{"compound": "manganese(II) nitride", "space_group": "R-3c, #167", "method": "ML-r2SCAN+rVV10", "energy of zero-point lattice vibrations [meV/atom]": 57.7}